Surrogate-model predictions

ZrO2 (space group P42/nmc), interstitial Be diffusion, tetragonal, charge +2 by ML-estimated HSE06 => migration energy 1.13 eV
polar orthorhombic HfO2, N_i in charge state +3 by ML-r2SCAN => migration barrier 0.94 eV
InP, Cl_P–V_P complex carrying total charge +3, zinc-blende by estimated HSE06 => long-range migration barrier 2.31 eV
4H-SiC, Mn interstitial with charge +2 by estimated r2SCAN => diffusion barrier 2.8 eV
ZnO (space group P63mc), interstitial palladium diffusion, wurtzite, charge +2 by ML-estimated r2SCAN => long-range migration barrier 0.98 eV
bulk 2H-tungsten diselenide, interstitial vanadium diffusion, +2 charge state by ML-predicted r2SCAN => migration barrier 1.45 eV
YOF (space group R-3m), Zr migration by the interstitial mechanism, rhombohedral, charge +2 by estimated HSE06 => migration barrier 1.82 eV
zinc-blende AlAs, Co atom at an interstitial site, q = -1 by ML-predicted r2SCAN => migration barrier 0.61 eV
YF3, interstitial Ta [+5], orthorhombic by ML-estimated HSE06 => migration barrier 2.38 eV
TiO2, +3 state of Br atom at an interstitial site, rutile by surrogate HSE06 => migration barrier 1.25 eV
Si (space group Fd-3m), substitutional Bi on the Si sublattice diffusing with a Si vacancy, q = 0, diamond-cubic by ML-estimated r2SCAN => hopping barrier for long-range diffusion 1.98 eV
BeO, N(i) [+1], wurtzite by surrogate r2SCAN => migration energy 2.27 eV